Estimates, from a fitted model

ML-estimated band gap [electron-volts]
Ce0.1Sm0.9N (Fm-3m), 1.3
YbAg0.95Na0.05O2, 3.6
Zn2Se0.7Te0.3S, 2.7
InGa2As3, 1.0
ZnW0.85Mo0.15O4, 3.4
Ba2Sr0.9Ca0.1V2O8 (R-3m), 3.7
GaPTeO3, 3.7
Ni0.11Zn0.89O, 3.3
Tl0.06Sn1.94S3, 1.2
Sr2Co2Se2S3, 0.74
MgCdSi, 0.62
F9SmY2, 9.8
CsTiP1.96As0.04S8, 1.8
BrCl, 2.5
Ba3In0.94Sn0.06S4Cl, 3.4
Yb0.8Tb0.2AsO4, 4.1
Nd2Mo0.91W0.09O6, 3.3
K2Gd2MgZn3Se8, 2.7
SrAlSiI, 1.4
Cs2.85K0.15Sb2I9, 2.0
Cs0.97Rb0.03AgCl2, 4.1
FeRh2S4, 0.63
Al3Ag3SnS8, 2.5
MgZr0.1Ti0.9O3, 3.9
Ba0.98Eu0.001Cl1.019I (Pnma), 5.9
Bi2Te2.3Se0.7, 0.23
SnGdCuSe3, 1.2
LiCdAs (F-43m), 0.62
Rb0.29Cs0.71I, 5.8
K2.95SmTl0.05As2S8, 2.2
Ca2Ga0.99Al0.01TaO6, 4.5
RbBaLu3Se6, 2.1